At the ML model of a dielectric-dependent hybrid with spin–orbit coupling level, BiScO3/Sr0.5Pb0.5HfO3 on PbSnO3(001) (remark: this method failed a lab check) shows a valence band offset (first layer relative to the second layer) of -0.1 eV.
At the ML-r2SCAN meta-GGA level, LiMg4Ru2H13 [P63/mmc, No. 194] shows a CBM effective mass of 0.9 m_e.
At the ML-r2SCAN+rVV10 with HSE06 band edges level, SnSe monolayer on a ZrSiTe electrode (remark: this method failed a lab check) shows an n-type Schottky barrier of 1.4 eV.
At the ML-r2SCAN+rVV10 level, 65SiO2-35ZrO2 glass (mol%) (remark: a learned potential made the glass) shows a Young's modulus E of 74 GPa.
At the ML-r2SCAN meta-GGA level, the (101) surface of Be4GeSi [Cmmm] shows a workfunction of 4.3 eV.
According to ML-r2SCAN+D3, As13Ge5Te44Se38 glass (remark: a learned potential made the glass) has a formation energy of 0.0 eV atom⁻¹.
According to ML-r2SCAN meta-GGA, C2H8ClN5O [P21/m, No. 11] has a bulk modulus of 18 GPa.
At the ML-r2SCAN+rVV10 level, NpSnCl6 [R-3, No. 148] shows an effective hole mass of 1.4 m_e.